Surrogate-model predictions

| Formula | Theory | Remark | Work of separation W_sep [J/m²] |
|---|---|---|---|
| I4/m Ba2CaWO6(110) on a F-43m VFeSb(100) substrate | ML-predicted r²SCAN+rVV10 | - | 2.02 |
| Cmcm NbB(010) on a Fd-3m Ag2MoO4(110) substrate | ML-predicted r²SCAN+rVV10 | this method failed a lab check: work of separation | 3.14 |